Estimates, from a fitted model

For each compound: ML-estimated indentation hardness [GPa]; ML-estimated Debye temperature Θ_D [K]; ML-estimated Young's modulus E [GPa]; ML-estimated average volume per atom [Å³]; ML-estimated heat of formation [eV/atom]
CaSmAgSe3: 1.75, 224, 67, 25, -1.66
BRh3: 7.6, 369, 240, 11.9, -0.23
AlP$_{2}$H$_{5}$O$_{7}$: 3.10, 411, 40.8, 10.6, -1.87
FeBSi: 11.5, 731, 317, 9.7, -0.30
Bi1.7Sc0.3Se3: 1.21, 181, 52, 28, -0.52
Cr5SiB2: 15.4, 697, 379, 10.3, -0.38
Sm2Ta17: 4.10, 230, 160, 19.5, 0.02
P6$_{3}$/mmc N$_{2}$AlH: 8.0, 777, 190, 8.7, -0.73
Cu$_{1.1}$As$_{0.332}$Ta$_{0.498}$Zn$_{0.14}$Sc$_{0.97}$S$_{2.96}$: 3.47, 306, 91, 18.5, -1.28
P63/mmc Sc0.261Mn0.609Fe0.0967Ga0.3333: 6.4, 396, 153, 15.4, -0.36
Ge$_{0.6}$Al$_{0.4}$: 3.85, 328, 91, 19.6, -0.05
MoC$_{2}$: 28.7, 894, 562, 9.2, -0.06
Y$_{2}$N$_{3}$: 10.9, 482, 200, 14.0, -1.42
Ni$_{0.4}$Pd$_{0.4}$Mo$_{0.17}$V$_{0.03}$: 3.92, 360, 223, 13.2, -0.10
I4/mmm K$_{0.9}$Na$_{0.1}$Co$_{2}$As$_{2}$: 3.97, 252, 72, 19.1, -0.39
R-3 Sm3InO6: 7.7, 380, 151, 15.2, -3.32
NaAsPbS$_{3}$: 0.65, 194, 33.4, 24, -0.60
Hf$_{2}$ZrTiWC$_{5}$: 25.8, 580, 444, 11.8, -0.87
Ca$_{3}$Al$_{2}$Si$_{6}$O$_{18}$: 9.4, 680, 173, 11.6, -3.35
Li$_{3}$BiS$_{3}$: 1.49, 260, 45.3, 19.7, -1.06
Ti2Al0.8Sn0.2C: 5.4, 649, 258, 14.0, -0.76
Pt$_{0.71}$Rh$_{0.29}$: 0.84, 295, 229, 14.7, 0.02
Co2SnTm: 6.2, 326, 156, 16.2, -0.47
Li$_{0.08}$Y$_{0.92}$VB$_{4}$: 21.8, 908, 415, 9.9, -0.74
SrSiS$_{2}$: 2.78, 292, 56, 24, -1.49
Fe$_{0.97}$V$_{0.008}$Sb$_{1.99}$As$_{0.012}$O$_{4}$: 2.59, 262, 52, 15.6, -1.48
Ta0.21V0.79C: 31.5, 806, 472, 9.7, -0.59
Re7Si3: 13.4, 338, 332, 13.8, -0.23
CoAu: 2.10, 249, 145, 14.1, 0.10
Cd$_{0.994}$Y$_{0.006}$O: 3.88, 343, 128, 13.0, -1.35
Na$_{0.6}$Al$_{0.98}$Si$_{1.4}$Ga$_{0.014}$: 4.11, 407, 64, 20, -0.11
LuCo3Si2Ni14: 5.8, 406, 229, 11.6, -0.33